Estimated by a model fitted to DFT

We ran ML-r2SCAN+rVV10 on the I4/mmm Mn2Au(103)/P-3m1 hafnium diselenide (0001) interface (remark: this method failed a lab check: work of separation) and found that its ideal work of separation (W_sep) is 0.8 J/m2.
When the Pbam Ti9Se2(010)/Pm-3m potassium magnesium fluoride (100) interface is calculated with ML-r2SCAN+rVV10 (remark: this method failed a lab check: work of separation), the ideal work of separation (W_sep) is 0.51 J/m2.
We ran ML-r2SCAN+rVV10 on the Pm-3m TmAu(100)/I4/mmm SrGa4(103) interface and found that its ideal work of separation (W_sep) is 2.19 J/m2.
We ran ML-r2SCAN+rVV10 on a film of iridium(001) on Sc-terminated scandium diboride (0001) (aluminium diboride structure) (remark: this method has passed no lab check, and failed one on pairs that react) and found that its separation work is 5.99 J/m2.
When the Fd-3m ZrW2(110)/Pnnm ruthenium diarsenide (010) interface is calculated with ML-r2SCAN+rVV10 (remark: this method failed a lab check: work of separation), the ideal work of separation (W_sep) is 3.87 J/m2.
We ran ML-r2SCAN+rVV10 on Cmcm BaPd(010) on F-43m InSb(110) (remark: this method failed a lab check: work of separation) and found that its ideal work of separation (W_sep) is 1.12 J/m2.
We ran ML-r2SCAN+rVV10 on Pnma SrHfO3(101) on I-42m Cu2CdSnS4(001) and found that its ideal work of separation (W_sep) is 0.88 J/m2.
When P6/mmm HfB2(10-11) on Fd-3m LaRu2(110) is calculated with ML-r2SCAN+rVV10, the ideal work of separation (W_sep) is 4.3 J/m2.
We ran ML-r2SCAN+rVV10 on the Pm-3m TmAu(110)/R-3c calcium carbonate (0001) interface (remark: this method failed a lab check: work of separation) and found that its ideal work of separation (W_sep) is 1.04 J/m2.
We ran ML-r2SCAN+rVV10 on the Cc Cu2SiSe3(010)/Pm-3m KHgF3(110) interface and found that its ideal work of separation (W_sep) is 0.95 J/m2.
When the Pm-3m YAg(100)/Fm-3m aluminum(110) interface is calculated with ML-r2SCAN+rVV10, the ideal work of separation (W_sep) is 2.6 J/m2.
We ran ML-r2SCAN+rVV10 on the Fd-3m SrPd2(110)/Pm-3m Na3OCl(110) interface (remark: this method failed a lab check: work of separation) and found that its ideal work of separation (W_sep) is 0.88 J/m2.
We ran ML-r2SCAN+rVV10 on the I4/mmm terbium oxytelluride (101)/R-3m NaScO2(10-14) interface and found that its ideal work of separation (W_sep) is 0.94 J/m2.
We ran ML-r2SCAN+rVV10 on a film of cerium(111) on hafnium nitride (001) (rock salt structure) (remark: this method has passed no lab check, and failed one on pairs that react) and found that its separation work is 2.63 J/m2.
We ran ML-r2SCAN+rVV10 on the R-3m LiPb(10-11)/Fm-3m gold(100) interface and found that its ideal work of separation (W_sep) is 2.04 J/m2.
We ran ML-r2SCAN+rVV10 on P63/mmc Zr(10-10) on Fd-3m Ti2C(100) and found that its ideal work of separation (W_sep) is 3.19 J/m2.
When I-4 Zr3Te(101) on Pnma CuSbS2(001) is calculated with ML-r2SCAN+rVV10 (remark: this method failed a lab check: work of separation), the ideal work of separation (W_sep) is 2.74 J/m2.
When the P-3m1 silver subfluoride (01-11)/Fddd RuAl2(101) interface is calculated with ML-r2SCAN+rVV10 (remark: this method failed a lab check: work of separation), the ideal work of separation (W_sep) is 2.32 J/m2.
When the C2/m Nb2Se(001)/P-3m1 SrMg2As2(10-11) interface is calculated with ML-r2SCAN+rVV10 (remark: this method failed a lab check: work of separation), the ideal work of separation (W_sep) is 0.77 J/m2.
When a film of tantalum(110) on Ta-terminated ditantalum boride (001) (CuAl2 structure) is calculated with ML-r2SCAN+rVV10 (remark: this method has passed no lab check, and failed one on pairs that react), the separation work is 4.96 J/m2.
When I41/amd Sn(110) on I4/mmm TiAl3(112) is calculated with ML-r2SCAN+rVV10, the ideal work of separation (W_sep) is 1.74 J/m2.
We ran ML-r2SCAN+rVV10 on a film of palladium(111) on molybdenum trioxide (100) (molybdite structure) (remark: this method failed a lab check: a work of adhesion's change between two substrates) and found that its separation work is 0.89 J/m2.
When F-43m ScNiSb(110) on P21/m PbTi3O7(100) is calculated with ML-r2SCAN+rVV10, the ideal work of separation (W_sep) is 1.36 J/m2.
We ran ML-r2SCAN+rVV10 on Fd-3m LuIr2(111) on Fm-3m Co2FeAl(111) and found that its ideal work of separation (W_sep) is 3.89 J/m2.
When the P2_1/m zirconium trisulfide (001)/P4/mbm rubidium tetrafluoroaluminate (001) interface is calculated with ML-r2SCAN+rVV10, the ideal work of separation (W_sep) is 0.11 J/m2.
When Pm-3m MgPd(100) on P-6m2 TaN(10-10) is calculated with ML-r2SCAN+rVV10, the ideal work of separation (W_sep) is 2.21 J/m2.
We ran ML-r2SCAN+rVV10 on the Pbcn ditungsten carbide (010)/Pm-3m VIr3(111) interface and found that its ideal work of separation (W_sep) is 5.47 J/m2.
When the P6/mmm LaGa2(0001)/Pmn2_1 copper selenophosphate (010) interface is calculated with ML-r2SCAN+rVV10 (remark: this method failed a lab check: work of separation), the ideal work of separation (W_sep) is 2.74 J/m2.
We ran ML-r2SCAN+rVV10 on Pnma BaI2(001) on R-3c InF3(0001) and found that its ideal work of separation (W_sep) is 0.62 J/m2.
We ran ML-r2SCAN+rVV10 on a film of molybdenum(110) on rhenium diboride (11−20) (rhenium diboride structure) (remark: this method has passed no lab check, and failed one on pairs that react) and found that its separation work is 5.59 J/m2.
When I4/mmm RbAgO(110) on C2/m Al2O3(100) is calculated with ML-r2SCAN+rVV10, the ideal work of separation (W_sep) is 0.42 J/m2.
When the Cmcm Hf3AlN(001)/Pnma dicobalt silicide (101) interface is calculated with ML-r2SCAN+rVV10, the ideal work of separation (W_sep) is 4.5 J/m2.